A fitted model's guesses:

crystal & space group & method & remark & estimated band gap [eV] \\
\hline
AlMnBO5 & Pma2 & ML-HSE06 & - & 2.8 \\
PtBa3Sb2 & Pnma & ML-HSE06 & - & 0.6 \\
Ca4BiSb2Cl & I4/mmm & ML-HSE06 & - & 1.0 \\
Mo5Si3C & P63/mcm & ML-HSE06 & - & 0.0 \\
C11H15ClMo2O3S & P-1 & ML-HSE06 & - & 3.3 \\
WBa3O6 & P1 & ML-HSE06 & - & 4.4 \\
RbGdS2O8 & P2/c & ML-HSE06 & - & 7.3 \\
Zn2P2S6 & P21/c & ML-GW (G₀W₀@HSE06) & - & 4.4 \\
WCd3Hg8Te12 & P-62m & ML-HSE06 & - & 0.0 \\
VTiTbN4 & P212121 & ML-HSE06 & 4f levels left out & 2.2 \\
AlSr12Ca5P12 & P-31m & ML-HSEsol & - & 0.1 \\
AuRe3Se4 & P-1 & ML-DD-RSH-CAM with spin-orbit coupling & - & 1.2 \\
Te2O & P-3m1 & ML-HSE06 & - & 0.1 \\
AlLa3S6 & Cmc21 & ML-HSE06+D3 & - & 3.3 \\
C20H18Bi2O6 & Cc & ML-HSE06 & - & 4.1 \\
KTl2Cl3 & Immm & ML-HSE06 & - & 3.8 \\
VMnLa2S6 & P21/c & ML-HSE06 & - & 0.6 \\
Sr2ZnSbP & Cmc21 & ML-HSE06 & - & 0.7 \\
Ag2Sn2Sb2Se3S3 & P1 & ML-HSE06 & - & 1.3 \\
La2SrO4 & Cmce & ML-HSE06 & - & 4.4 \\
PbWO4 & I41/a & ML-HSE06 & - & 4.4 \\
ScLiK2B2O6 & C2/m & ML-HSE06 & - & 5.7 \\
BiAgCd2Zn2TlF13 & P-1 & ML-HSE06 & - & 4.5 \\
Ga3Cu2AgO6 & C2/m & ML-HSE06 & - & 2.1 \\